According to ML-r2SCAN+U+rVV10, Cs2Li3Sc2V3Cl18 [C2] has a predicted energy gap including spin-orbit interaction of 0.93 eV.

According to ML-r²SCAN, Y2RuPd [P4/mmm] has a reflectance at a wavelength of 550 nm of 48.9 %.

At the ML-r²SCAN level, Ag4HfS4 [I-42m] shows a longitudinal piezoelectric d constant maximised over direction of 9.7 pC/N.

At the ML-r2SCAN+rVV10 level, Si-Ti-O-N glass (cation ratio Si:Ti = 78:22, N/(N+O) = 0.54) (remark: a learned potential made the glass) shows an average number of nearest neighbors per cation of 4.21.

According to ML-HSE06, AsP7O12 [Pnna] has an index of refraction of 1.72.

According to ML-r2SCAN+rVV10 with HSE06 band edges, cubic GeTe (110) contacted by monoclinic Ta2Se3 (10-1) (remark: this method failed a lab check) has a p-type Schottky barrier of -0.06 eV.

At the ML-r²SCAN level, Ba3Al4Ge2Rh5W [P-3m1] shows an imaginary part of the interband dielectric function at 1 eV of 27.2.

According to ML-r2SCAN+U, YMgMo5O15 [Cm] has a minimum phonon thermal conductivity of 1.20 W m-1 K-1.

According to ML-r²SCAN, Y3Cu2Al5 [P4/mbm] has a density of 4.51 g/cm³.

According to ML-HSE06, V8CoP6PdO33 [P-1] has a predicted minimum vertical gap between the valence and conduction bands of 1.62 eV.

According to ML-r²SCAN, Tl2CdSiS4 [I-42m] has a Fröhlich α (holes) of 2.48.

At the ML-r2SCAN+rVV10 level, Sn4BiTe2B [P2/m] shows a root-mean-square Fermi velocity of 7.37 ×10⁵ m/s.

According to ML-r2SCAN+rVV10, I41/amd Sn(110) on Fd-3m C(100) has an interfacial dipole of -1.61 eV.

At the ML-r²SCAN level, CaAgGa6 [Pmm2] shows a C33 of 105 GPa.

According to ML-r2SCAN with HSE06 band edges, interstitial H in YF3 [P63/m] (remark: further charges may be stable) has a donor ionization energy (+/0) of 3.75 eV.

According to ML-r2SCAN+rVV10, Ba5TeS4 [Immm] has a high-frequency edge of the phonon DOS of 246 cm⁻¹.